Machine-learning estimates for materials that may not exist

KBa2Sr2Ca2H5S4 (I4/mmm)
functional: ML-DD-RSH-CAM with spin-orbit coupling
estimated VBM–CBM gap: 4.2 eV